Surrogate-model predictions

compound  functional  remark  interface separation energy [J/m²]
Pm-3m YZn(110) on I4/mcm W5Si3(100)  surrogate r²SCAN+rVV10  -  2.56
V₃B₄(001) on a LiTl(100) substrate  surrogate r²SCAN+rVV10  -  2.33
LiPd(101̄0) on a MoSe₂(0001) substrate  surrogate r²SCAN+rVV10  this method failed a lab check: work of separation  1.28
P4/nmm BaHCl(001) on Fm-3m HfO2(111)  surrogate r²SCAN+rVV10  -  0.35